# Predictions of a model fitted to DFT for possibly hypothetical materials (not simulated directly)

Mn2CuGe (space group P4/mmm) by ML-r²SCAN -> resistivity ρ at 300 K 27.8 uOhm cm
Fe3O4(100) on top of NiSi(011) by ML-r²SCAN+rVV10 (remark: this method failed a lab check) -> work of separation W_sep 2.30 J m-2
YOH (space group P4/nmm), neutral H vacancy, H-rich by ML-r²SCAN -> energy of formation 1.59 eV
BeNiSi (space group P-6m2) by ML-r²SCAN -> formation energy per atom -0.22 eV atom⁻¹
glassy silicon boron phosphorus niobium oxide (Si0.47B0.3P0.14Nb0.09O1.965) by ML-r²SCAN with HSE06's shift (remark: a learned potential made the glass; this method failed a lab check) -> predicted Tauc-plot optical bandgap 4.97 eV
amorphous Si57Ta37Lu6 oxide by ML-r²SCAN+rVV10 (remark: a learned potential made the glass) -> energy of formation ΔEf -3.01 eV atom⁻¹
AmLi7O6 (space group R3), (10-14) slab by ML-r²SCAN+U -> E_vac − E_VBM 4.07 eV
NaO12P4Tb (space group P21/c) by ML-r²SCAN+rVV10 (remark: 4f levels left out) -> predicted bandgap energy 6.53 eV
La2TiO5(001)/SnO2(100) stack by ML-r²SCAN+rVV10 with HSE06 band edges -> Ev(film) - Ev(substrate) 0.80 eV
PdSi4Zn5 (space group P-4) by ML-r²SCAN -> predicted bandgap energy 0.00 eV
Al0.625Ga0.375As0.3125P0.6875/Mg0.1875Zn0.8125Se interface grown on GaAs(001) by ML-HSE06 + SOC (remark: this method failed a lab check) -> Ev(first layer) - Ev(second layer) 0.57 eV
CoAl(110) on rutile-type SnO2(101) by ML-r²SCAN+rVV10 with HSE06 band edges -> Schottky barrier height for electrons -0.23 eV